Within ML-DFT-r2SCAN, amorphous iron-tantalum-gallium-boron (73 at.% Fe, 8 at.% Ta, 4 at.% Ga and 15 at.% B) (remark: a learned potential made the glass) is found to have a formation energy of 0.0 eV/atom.